## PaS$_{8}$Sc$_{3}$Tl$_{3}$ [R$\bar{3}$m]
ML-r2SCAN+rVV10 results
hole effective mass m$_{h}$*: 19.6 m₀

## CsBaCaH3S [I4mm]
ML-r²SCAN results
hole effective mass m$_{h}$*: 1.44 m₀

## As$_{2}$Cu$_{3}$O$_{8}$ [R3]
ML-r²SCAN results
hole effective mass m$_{h}$*: 8.2 m₀

## CaTe$_{2}$ [C2/c]
ML-r2SCAN+rVV10 results
hole effective mass m$_{h}$*: 0.38 m₀

## Cs$_{8}$I$_{6}$Pd [P4/mmm]
ML-r2SCAN+rVV10 results
hole effective mass m$_{h}$*: 2.35 m₀

## Hg$_{3}$Pa$_{2}$Te$_{8}$ [C2/m]
ML-r2SCAN+rVV10 results
hole effective mass m$_{h}$*: 0.83 m₀

## AgCl$_{4}$Sc [C2/m]
ML-r2SCAN+rVV10 results
hole effective mass m$_{h}$*: 1.66 m₀

## Ag$_{2}$F$_{5}$Fe$_{2}$ [Imma]
ML-r2SCAN+U results
hole effective mass m$_{h}$*: 9.6 m₀

## Ga$_{3}$LaNiO$_{7}$ [Cmm2]
ML-r²SCAN results
hole effective mass m$_{h}$*: 7.6 m₀

## Ba$_{3}$Ca$_{3}$Li$_{3}$Na$_{3}$P$_{2}$Sb$_{4}$ [P$\bar{6}$2m]
ML-r2SCAN+rVV10 results
hole effective mass m$_{h}$*: 0.42 m₀

## PbS$_{2}$ [Pnnm]
ML-r2SCAN+rVV10 results
hole effective mass m$_{h}$*: 0.38 m₀

## B$_{2}$O$_{7}$Zn$_{4}$ [C2]
ML-r²SCAN results
hole effective mass m$_{h}$*: 3.02 m₀

## Ca3SiN3F [C2/c]
ML-r²SCAN results
hole effective mass m$_{h}$*: 2.97 m₀

## C6H16IN [P31c]
ML-r2SCAN+rVV10 results
hole effective mass m$_{h}$*: 9.5 m₀

## Cu$_{2}$O$_{5}$V [C2/c]
ML-r2SCAN+U results
hole effective mass m$_{h}$*: 2.98 m₀

## O$_{32}$TaZr$_{15}$ [I222]
ML-r²SCAN results
hole effective mass m$_{h}$*: 15.3 m₀